Machine-learning estimates, not calculations

1. beta-Si3N4 (space group P63/m), complex of substitutional scandium on the silicon sublattice and interstitial potassium: ML-estimated HSE06 (remark: shallow levels aren't counted) ε(+1/0) measured down from the conduction band edge 5.63 eV
2. 4H-SiC, Cl on C's site next to interstitial Na: surrogate HSE06 (remark: shallow levels aren't counted) energy of the 0/-1 transition below the conduction band bottom 0.01 eV
3. crystalline InGaZnO4, with Ga and Zn ordered in rows, calcium replacing a gallium atom paired with a zinc atom occupying a gallium site: ML-estimated HSE06 (remark: shallow levels aren't counted) ε(+1/0) measured down from the conduction band edge 2.75 eV
4. anatase TiO2, Ge_Ti substitutional defect and Mg substituting for Ti side by side: ML-predicted HSE06 (remark: shallow levels aren't counted) +1/0 level below the conduction band minimum 2.84 eV
5. monoclinic HfO2, substitutional Al on the Hf site immediately neighbouring a single I atom replacing O: ML-HSE06 (remark: shallow levels aren't counted) +4/+2 thermodynamic level below the CBM 4.7 eV
6. beta-gallium(III) oxide, defect pair of a vanadium interstitial and lithium replacing gallium: surrogate HSE06 (remark: shallow levels aren't counted) donor ionization energy (+/0) 1.17 eV